Estimates for ideal, clean interfaces

[estimated r2SCAN+rVV10] Pnma NiSi(001) on P6/mmm ThIr5(10-10): work of interfacial separation = 4.53 J m⁻²
[estimated r2SCAN+rVV10] Pm-3m YbIn(100) on P63/mmc NiAs(10-11): work of interfacial separation = 2.51 J m⁻²
[estimated r2SCAN+rVV10] Im-3m Ta(111) on an I-42d MgGeP2(001) substrate (remark: this method failed a lab check: work of separation): work of interfacial separation = 3.88 J m⁻²
[estimated r2SCAN+rVV10] P3_221 SiO2(10-10) on a P6_3/mmc BaNiO3(10-10) substrate: work of interfacial separation = 2.38 J m⁻²
[estimated r2SCAN+rVV10] Fm-3m VN(100) on a P4/nmm SrTiN2(001) substrate (remark: this method failed a lab check: work of separation): work of interfacial separation = 0.9 J m⁻²
[estimated r2SCAN+rVV10] Im-3m Cs(110) on an I-42d AgAlS2(101) substrate (remark: this method failed a lab check: work of separation): work of interfacial separation = 0.91 J m⁻²
[estimated r2SCAN+rVV10] P4/mmm TiAl(101) on P63/mmc Os(0001): work of interfacial separation = 5.69 J m⁻²
[estimated r2SCAN+rVV10] Fm-3m SrS(100) on an I4_1/amd Mg2NF(101) substrate: work of interfacial separation = 0.51 J m⁻²
[estimated r2SCAN+rVV10] La(001) on Al-ended LiAlO2(101) (γ-LiAlO2 structure) (remark: this method failed a lab check: a work of adhesion's change between two substrates): work of separation (WoS) = 2.01 J m⁻²
[estimated r2SCAN+rVV10] P6/mmm ScB2(10-11) on Im-3m Ta(111): work of interfacial separation = 3.55 J m⁻²
[estimated r2SCAN+rVV10] P6_3/mmc Hf2S(10-12) on a Cmcm SrSn(010) substrate: work of interfacial separation = 1.41 J m⁻²
[estimated r2SCAN+rVV10] P2_1/m MoTe2(001) on a Pnnm Ti2Se(110) substrate: work of interfacial separation = 1.91 J m⁻²
[estimated r2SCAN+rVV10] P-3m1 Ni2In3(10-10) on a Cmcm YGe(001) substrate: work of interfacial separation = 2.18 J m⁻²
[estimated r2SCAN+rVV10] I4/mmm NbGa3(101) on P42/mmc PtS(112) (remark: this method failed a lab check: work of separation): work of interfacial separation = 2.53 J m⁻²
[estimated r2SCAN+rVV10] Ir(111) on Ti2N(101) (anti-rutile structure) (remark: this method has passed no lab check, and failed one on pairs that react): work of separation (WoS) = 4.32 J m⁻²
[estimated r2SCAN+rVV10] P6_3/mmc Ru(10-10) on a Cmcm YSi(010) substrate: work of interfacial separation = 4.17 J m⁻²
[estimated r2SCAN+rVV10] Pm-3m YPt3(111) on a P6_3/mmc GaSe(0001) substrate (remark: this method failed a lab check: work of separation): work of interfacial separation = 0.78 J m⁻²
[estimated r2SCAN+rVV10] Nb(110) on Al-ended Ti2AlC(0001) (211 MAX structure) (remark: this method has passed no lab check, and failed one on pairs that react): work of separation (WoS) = 3.88 J m⁻²
[estimated r2SCAN+rVV10] P63/mmc Zr2N2S(0001) on Pnma SrCaSi(001): work of interfacial separation = 1.05 J m⁻²
[estimated r2SCAN+rVV10] P63/mmc Mg(0001) on R-3m KPrS2(0001) (remark: this method failed a lab check: work of separation): work of interfacial separation = 0.21 J m⁻²
[estimated r2SCAN+rVV10] R-3m Bi(0001) on a Cmcm AgCuS(001) substrate (remark: this method failed a lab check: work of separation): work of interfacial separation = 0.6 J m⁻²
[estimated r2SCAN+rVV10] P6_3/mmc WSe2(0001) on a R-3 MnTiO3(0001) substrate: work of interfacial separation = 0.45 J m⁻²
[estimated r2SCAN+rVV10] R-3c IrF3(10-14) on an I-42d SiO2(001) substrate: work of interfacial separation = 2.27 J m⁻²
[estimated r2SCAN+rVV10] RuAl(110) on Bi2O3(−101) (bismite structure) (remark: this method failed a lab check: a work of adhesion's change between two substrates): work of separation (WoS) = 1.51 J m⁻²
[estimated r2SCAN+rVV10] P4/nmm LaCuOSe(100) on a Fm-3m ThO2(110) substrate: work of interfacial separation = 1.15 J m⁻²
[estimated r2SCAN+rVV10] Pnnm Pd2B(010) on P42/mnm Ti2N(110): work of interfacial separation = 4.41 J m⁻²
[estimated r2SCAN+rVV10] P63/mmc Ru(10-10) on Cmcm ZrSi(111): work of interfacial separation = 4.38 J m⁻²
[estimated r2SCAN+rVV10] F-43m ZnTe(100) on a P2_12_12_1 BeO2H2(011) substrate: work of interfacial separation = 0.55 J m⁻²
[estimated r2SCAN+rVV10] Pm-3m ScPt(111) on a Fd-3m Bi2Ru2O7(111) substrate: work of interfacial separation = 3.55 J m⁻²
[estimated r2SCAN+rVV10] Fm-3m K2O(110) on a Fm-3m CaF2(110) substrate: work of interfacial separation = 0.89 J m⁻²
[estimated r2SCAN+rVV10] P-3m1 Ag2F(10-10) on F-43m ZnSe(100) (remark: this method failed a lab check: work of separation): work of interfacial separation = 1.31 J m⁻²
[estimated r2SCAN+rVV10] P6_3/mmc Ta3AlC2(0001) on a Pnma NdGaO3(110) substrate (remark: this method failed a lab check: work of separation): work of interfacial separation = 2.59 J m⁻²